Output of a DFT surrogate for real and hypothetical materials

thallium uranium sulfide TlUS3 [Pnma], (001) face, from the bulk band edges; ML-r2SCAN+rVV10; VBM depth below vacuum 5.39 eV
InCdSbTe [R3m], (01-15) face, from the bulk band edges; ML-HSE06; VBM depth below vacuum 5.16 eV
corundum-type Nb2Mg4O9, (10-10) face, from the bulk band edges; ML-r2SCAN; VBM depth below vacuum 6.20 eV
cesium tin chloride Cs2SnCl6 [Fm-3m], (100) face, from the bulk band edges; ML-HSE06; VBM depth below vacuum 6.97 eV
CdAg2GeSe2Te2 [C2], (001) face, from the bulk band edges; ML-r2SCAN; VBM depth below vacuum 5.16 eV
ScLaO2S [P4mm], (111) face, from the bulk band edges; ML-r2SCAN+U; VBM depth below vacuum 5.41 eV
Bi3K4SbO12 [R-3], (0001) face, from the bulk band edges; ML-HSE06; VBM depth below vacuum 5.58 eV
Y2Ra3O5Cl2 [I4/mmm], (310) face, from the bulk band edges; ML-r2SCAN; VBM depth below vacuum 4.05 eV
Co3TeO2 [Fdd2], (010) surface, from the bulk band edges; ML-HSE06; VBM depth below vacuum 5.56 eV
ZnBeSeS [R3m], (11-20) face, from the bulk band edges; ML-r2SCAN; VBM depth below vacuum 5.91 eV
C12H14O5S [P-1], (1-10) face, from the bulk band edges; ML-r2SCAN; VBM depth below vacuum 5.76 eV
Mg3WN4 [I-43m], (111) surface, from the bulk band edges; ML-r2SCAN; VBM depth below vacuum 4.09 eV
Sr2SiO4 [Pnma], (101) face, from the bulk band edges; ML-r2SCAN; VBM depth below vacuum 4.52 eV
TiLaSbS6 [P6322], (0001) face, from the bulk band edges; ML-HSE06; VBM depth below vacuum 6.02 eV
Ga2SbP [Pbcm], (010) face, from the bulk band edges; ML-HSE06; VBM depth below vacuum 4.86 eV
silver scandium sulfide AgScS2 [I-42d], (110) face, from the bulk band edges; ML-r2SCAN; VBM depth below vacuum 6.23 eV